These calculated values have been blurred a little, so none is exact

Calculations on substitutional sulfur on the oxygen sublattice paired with a hydrogen atom at an interstitial site in α-quartz SiO2 with approximate HSE06 yield a ε(+1/-1) − E_V of 5.15 eV.

Calculations on an empty As lattice site with Cu at a site normally held by Ga as its nearest neighbour in zinc-blende GaAs with approximate HSE06 (remark: the host may rearrange around Cu_Ga–v_As(-3)) yield a transition level above valence band (-1/-3) of 1.58 eV.

With approximate HSE06, we obtain for O at an interstitial site immediately neighbouring the Te_Si substitutional defect in diamond cubic Si (Fd-3m) a ε(+2/+1) referenced to the valence band edge of 0.72 eV.

Calculations on Ga occupying one Ge site immediately neighbouring a single N atom replacing O in rutile GeO2 with approximate HSE06 (remark: Ga_Ge–N_O(+3) has rearranged away from the named sites) yield a +3/-1 level relative to the VBM of 0.93 eV.